Within ML-r2SCAN, HgPd2Pt [P4/mmm, No. 123] is found to have a bulk modulus of 172 GPa.